These calculated values have been blurred a little, so none is exact

| formula | symmetry | system | functional | remark | result |
|---|---|---|---|---|---|
| fluorite-type CaF₂ | Fm3̄m | interstitial cobalt diffusion, charge state +2, unpaired electrons: 3 | approximate HSE | By the program's test, r2SCAN's top is a crossing of two electronic states, and not a smooth saddle | energy barrier for three-dimensional migration 2.23 eV |
| ordered crystalline InGaZnO₄ | P2/m | interstitial tungsten diffusion, charge state +4 | approximate r²SCAN | In r2SCAN a form with the displaced host atom further from the guest, or the host further rearranged, lies up to 0.8 eV below the lowest compact form | migration energy barrier along the [0 1 0] direction 0.98 eV |
| GaP | - | vacancy-assisted diffusion of substitutional yttrium on gallium sites, charge state -3 | approximate HSE | - | energy barrier for three-dimensional migration 2.42 eV |
| orthorhombic Si₂N₂O | Cmc2₁ | interstitial gallium diffusion, charge state +1 | approximate r²SCAN | - | migration energy barrier along the [0 0 1] direction 0.7 eV |
| ZnSe | - | interstitial germanium diffusion, charge state 0 | approximate r²SCAN | - | energy barrier for three-dimensional migration 0.5 eV |
| β-Si₃N₄ | P6₃/m | interstitial palladium diffusion, charge state 0 | approximate r²SCAN | - | migration energy barrier along the [0 0 1] direction 0.32 eV |
| bixbyite Y₂O₃ | Ia3̄ | interstitial titanium diffusion, charge state +2, unpaired electrons: 2 | approximate HSE | - | energy barrier for three-dimensional migration 1.73 eV |
| ordered zinc-blende SiGe | F4̄3m | interstitial copper diffusion, charge state 0, unpaired electrons: 1 | approximate HSE | At the lowest form or the saddle a carrier is only weakly bound, and spreads over much of the supercell; The lowest form's or the saddle's largest moves, in the smaller cell and then in HSE06, add up to over 0.8 Å, so HSE06's value is less sure | energy barrier for three-dimensional migration 0.16 eV |
| bixbyite Sc₂O₃ | Ia3̄ | interstitial germanium diffusion, charge state +4 | approximate r²SCAN | - | energy barrier for three-dimensional migration 2.34 eV |